Estimated by a model fitted to DFT

When Fm-3m LaMg3(110) on Fd-3m LaPt2(110) is calculated with ML-r2SCAN+rVV10, the work per unit area to separate the interface into two free surfaces is 2.67 J/m².